Machine-learning estimates, not calculations

ML-estimated r2SCAN+rVV10 gives the tetragonal molybdenum disilicide (001)/tetragonal Nb<sub>4</sub>O<sub>5</sub>(100) interface an interface separation energy of 3.7 J m-2.